{"formula": "Bi2O2(TeO4)", "sg": "P-1", "case": "native Bi interstitial, defect formation energy minimized over growth conditions", "xc": "ML-r2SCAN with HSE06 band edges", "remark": "further charges may be stable", "formation energy (EF = Eg/2) [eV]": 3.32}